compound	symmetry	case	method	remark	result
C₁₆Li₁₄BaN₂O₅	P-1	-	ML-r²SCAN+rVV10	-	electron effective mass 2.62 m₀
amorphous Al69Fe18Ba13 oxide	-	-	ML-r²SCAN with HSE06's shift	a learned potential made the glass; this method failed a lab check	estimated Tauc bandgap Eg 4.50 eV
Mn₅₄Cr₃₂Hf₁₄ glass	-	-	ML-r2SCAN meta-GGA	a learned potential made the glass	density (d) 7.80 g/cc
barium orthophosphate	C2/c	-	ML-r2SCAN meta-GGA	without LO-TO splitting	ω_max(Γ) 1077 1/cm
Hf11Ge3Pt2O32	P3m1	-	ML-r2SCAN meta-GGA	-	formation energy from the elements -3.00 eV atom⁻¹
amorphous Zr59Au41 oxide	-	-	ML-r²SCAN+rVV10	a learned potential made the glass	formation energy -2.75 eV atom⁻¹
ordered Ga₀.₅Al₀.₅Sb	I-42d	vanadium-on-Ga substitution, in the growth regime where the defect forms most readily	ML-r²SCAN+rVV10 with HSE06 band edges	further charges may be stable	defect formation enthalpy with the Fermi energy at midgap 1.25 eV
Y₂CrO₆	I-42m	-	ML-HSE06 hybrid DFT	-	high-frequency dielectric constant 3.86
LaIr₂AsGa	I4mm	-	ML-r2SCAN meta-GGA	-	elastic shear modulus 69 GPa
Ca₃MoO₅	P3	-	ML-r²SCAN0	-	static dielectric constant 13.3
ScSiBO₅	P3₁	Vac_{Si} defect	ML-r²SCAN with HSE06 band edges	further charges may be stable	acceptor ionization energy (-/0) 2.21 eV
Zr2W3B3	P21/m	-	ML-r2SCAN meta-GGA	-	elastic shear modulus 172 GPa